Rough figures, taken from calculations and perturbed at random

We ran approximate HSE on B on Si's site next to C on N's site in β-Si3N4 (P63/m) and found that its Eb for B_Si[1-] + C_N[0] ⇌ (B_Si–C_N)[1-] (isolated defects minus complex) is 0.24 eV.